# Predictions of a model fitted to DFT for known or invented materials (not calculations)

ML-DFT-r2SCAN run on BeMo3O7 (space group P63) finished: average electron effective mass = 5.7 m₀